{"compound": "TiCuNaS3", "space_group": "Pnma", "method": "ML-r2SCANh", "volumetric mass density [g/cm³]": 3.51}
{"compound": "C8H14Ta2O9", "space_group": "P21", "method": "ML-r2SCAN+rVV10 shifted to the HSE06 gap", "estimated absorption edge offset above Eg [eV]": 0.058}
{"compound": "ZnNi3Si4As", "space_group": "C2/c", "method": "ML-r²SCAN", "E_coh [eV/atom]": 4.36}
{"compound": "Li2MnC2O6", "space_group": "R-3", "method": "ML-r2SCAN+U", "electron effective mass along the c axis [m_0]": 3.2}
{"compound": "SnFe2Sc2GeC", "space_group": "Cm", "method": "ML-r²SCAN", "66 component of the elastic stiffness tensor in Voigt notation [GPa]": 57.8}
{"compound": "Ni2TiV", "space_group": "P4/mmm", "method": "ML-r²SCAN", "σ_abs/V for a small spherical nanoparticle in water at λ = 700–1350 nm [μm²/μm³]": 5.57}
{"compound": "PtIr5V2", "space_group": "Amm2", "method": "ML-r²SCAN", "unscreened free-electron (Drude) plasma energy [eV]": 4.40}
{"compound": "CaSrSi3", "space_group": "Cmcm", "method": "ML-r²SCAN", "absorptive part of the interband relative permittivity at 2 eV": 6.56}
{"compound": "RuTi5", "space_group": "P4/mmm", "method": "ML-r²SCAN", "energy width ΔE of the hyperbolic window [eV]": 0.000}
{"compound": "MnMgSiO5", "space_group": "Pnnm", "method": "ML-r2SCAN+U", "energy advantage of parallel spin alignment over the best alternative arrangement [meV per magnetic atom]": -11}
{"compound": "orthorhombic TiNd2O5", "method": "ML-r2SCAN shifted to the HSE06 gap", "double refraction at long wavelengths": 0.0180}
{"compound": "Ca4Ho8Ba5O21", "space_group": "I4/m", "method": "ML-r2SCAN+U shifted to the HSE06 gap", "refractive index for 589 nm light polarised normal to the c axis": 1.96}